These calculated values have been blurred a little, so none is exact.

Our approximate r2SCAN+rVV10 estimate of the interfacial work of separation for β-DyH2(111) covered by face-centered cubic Rh(111) is about 3.42 J/m2.
The approximate r2SCAN+rVV10 number for the interfacial work of separation of 3C-Ag(100) covered by cubic TmMg(100) is about 2.34 J/m2.
This section concerns Fm-3m Pt(110) on C2/m Ga2O3(100) (remark: this method failed a lab check: work of separation), whose interfacial work of separation in approximate r2SCAN+rVV10 is 1.17 J/m2.
Method: approximate r2SCAN+rVV10; property: interfacial work of separation; structure: tetragonal NbAs(001) covered by rhombohedral Ni3Se2(10-11); value: 3.09 J/m2.
Estimated interfacial work of separation for pyrochlore Bi2Ir2O7(111) covered by rhombohedral Sb(0001) (approximate r2SCAN+rVV10): 1.04 J/m2.
For cubic PbSe(110) covered by tetragonal Hf3Te2(001) (remark: this method failed a lab check: work of separation), the approximate r2SCAN+rVV10 interfacial work of separation is about 0.04 J/m2.
Note that the approximate r2SCAN+rVV10 work of adhesion for the Sr2CoO2Br2 homobilayer is about 0.62 J/m2.
Question: For A15 Nb3Te(100) covered by tetragonal CuMnAs(001), what is the interfacial work of separation in approximate r2SCAN+rVV10? Answer: about 2.99 J/m2.
Approximate r2SCAN+rVV10 | P-6m2 TaN(10-10) on I4/mmm Bi2O2Te(112) (remark: this method failed a lab check: work of separation) | interfacial work of separation | 1.1 J/m2
Based on approximate r2SCAN+rVV10, the interfacial work of separation for cubic LaAlO3(110) covered by rhombohedral LiTaO3(11-20) is estimated at 3.0 J/m2.
In the case of tetragonal TaO2(100) covered by hexagonal Zr(0001), the interfacial work of separation from approximate r2SCAN+rVV10 is about 3.14 J/m2.
Density functional theory with approximate r2SCAN+rVV10 puts the interfacial work of separation for tetragonal AgYTe2(001) covered by cubic Sc4C3(100) at about 1.7 J/m2.
Next is Fm-3m PbSe(110) on F-43m ScNiBi(110), where approximate r2SCAN+rVV10 puts the interfacial work of separation at about 1.3 J/m2.
The interfacial work of separation that approximate r2SCAN+rVV10 assigns to AgMg(110) on NiSi2(110) (fluorite structure) is 1.96 J/m2.
For a system consisting of Cmcm SrSn(010) on F-43m GaAs(110) (remark: this method failed a lab check: work of separation), the approximate r2SCAN+rVV10 interfacial work of separation is about 0.81 J/m2.
Using approximate r2SCAN+rVV10, we find that the interfacial work of separation for InSe(0001) [P-6m2] covered by hexagonal InN(0001)A is about 0.83 J/m2.
Q: What is the approximate r2SCAN+rVV10 interfacial work of separation for tetragonal MgF2(101) covered by tetragonal FeF2(101)? A: about 2.2 J/m2.
Turning to full-Heusler Co2FeGa(111) covered by hexagonal Nb4AlC3(0001), the approximate r2SCAN+rVV10 interfacial work of separation amounts to about 4.50 J/m2.
